Approximate values from a learned model for real and hypothetical materials (not calculations).

Calculations on Cs₂NF₇ (C2/c) with ML-r²SCAN with spin–orbit coupling yield a valence spin splitting of 0.0 meV.
With ML-r²SCAN with spin–orbit coupling, we obtain for Mn₃BaO₆ (C2) a valence spin splitting of 0.8 meV.
Calculations on HgRbCl₂ (R3̄m) with ML-r²SCAN with spin–orbit coupling yield a valence spin splitting of 0.0 meV.
With ML-r²SCAN with spin–orbit coupling, we obtain for ordered Rb₇.₅Li₁.₅NbCl₁₃ (I4/mmm) a valence spin splitting of 0.0 meV.
Calculations on TiBa₃Ge₂Te₃O₁₈ (P1̄) with ML-r²SCAN with spin–orbit coupling yield a valence spin splitting of 0.0 meV.
Calculations on ScO₂H₂F (P2₁/m) with ML-r²SCAN with spin–orbit coupling yield a valence spin splitting of 0.0 meV.
With ML-r²SCAN with spin–orbit coupling, we obtain for PuTa4Nb2Cu5O22 (P1) a valence spin splitting of 2.2 meV.
Calculations on Na₃ThP₃O₁₁ (P1̄) with ML-r²SCAN with spin–orbit coupling yield a valence spin splitting of 0.0 meV.
With ML-r²SCAN with spin–orbit coupling, we obtain for KAuTe (Pmma) a valence spin splitting of 0.0 meV.
With ML-r²SCAN with spin–orbit coupling, we obtain for VULiO₆ (P1) a valence spin splitting of 19.7 meV.
Calculations on Sr₉Ge₅Te₆Se₁₀ (P2₁2₁2₁) with ML-r²SCAN with spin–orbit coupling yield a valence spin splitting of 2.9 meV.
Calculations on Li3Ga3Se4S2 (Pna21) with ML-r²SCAN with spin–orbit coupling yield a valence spin splitting of 0.1 meV.
Calculations on AlTlSiO₄ (R3c) with ML-r²SCAN with spin–orbit coupling yield a valence spin splitting of 1.0 meV.
Calculations on NbLaN₃ (Cm) with ML-r²SCAN with spin–orbit coupling yield a valence spin splitting of 3.1 meV.
Calculations on VCu₂NaSe₄ (P3m1) with ML-r²SCAN with spin–orbit coupling yield a valence spin splitting of 0.1 meV.
Calculations on Ca₂BaSe₃ (P3̄m1) with ML-r²SCAN with spin–orbit coupling yield a valence spin splitting of 0.0 meV.
With ML-r²SCAN with spin–orbit coupling, we obtain for Ba3CaSe4 (Cmmm) a valence spin splitting of 0.0 meV.
Calculations on K3Na6Sb3As4S15 (I-42m) with ML-r²SCAN with spin–orbit coupling yield a valence spin splitting of 0.0 meV.
Calculations on Gd₃Sb₅O₁₂ (I4̄3m) with ML-r²SCAN with spin–orbit coupling yield a valence spin splitting of 0.0 meV.
With ML-r²SCAN with spin–orbit coupling, we obtain for C18H16Cl2 (P-1) a valence spin splitting of 0.0 meV.
With ML-r²SCAN with spin–orbit coupling, we obtain for GaInSr₂S₅ (Cmc2₁) a valence spin splitting of 0.2 meV.
Calculations on ordered Ge₀.₅Si₀.₅As (Pnma) with ML-r²SCAN with spin–orbit coupling yield a valence spin splitting of 0.0 meV.
Calculations on As₁₈H₁₈Ta₂O₈ (P1̄) with ML-r²SCAN with spin–orbit coupling yield a valence spin splitting of 0.0 meV.
With ML-r²SCAN with spin–orbit coupling, we obtain for Ge₇H₇LaO (P2₁/c) a valence spin splitting of 0.0 meV.
With ML-r²SCAN with spin–orbit coupling, we obtain for CrKRbO₄ (P6₃) a valence spin splitting of 0.0 meV.
Calculations on Ca₅SiSb₂ (Pnma) with ML-r²SCAN with spin–orbit coupling yield a valence spin splitting of 0.0 meV.
With ML-r²SCAN with spin–orbit coupling, we obtain for C₁₁H₁₀N₄Se (Aea2) a valence spin splitting of 0.1 meV.
Calculations on Li₂TeO₄ (P6₃mc) with ML-r²SCAN with spin–orbit coupling yield a valence spin splitting of 0.0 meV.
With ML-r²SCAN with spin–orbit coupling, we obtain for CaHgHF₆ (P1̄) a valence spin splitting of 0.0 meV.
Calculations on Ta₂Zn₃O₈ (C2/c) with ML-r²SCAN with spin–orbit coupling yield a valence spin splitting of 0.0 meV.
Calculations on NbRb₂PN₄ (I4̄) with ML-r²SCAN with spin–orbit coupling yield a valence spin splitting of 0.1 meV.
Calculations on SnTi₂Zr₆Ba₉O₂₇ (R3) with ML-r²SCAN with spin–orbit coupling yield a valence spin splitting of 0.1 meV.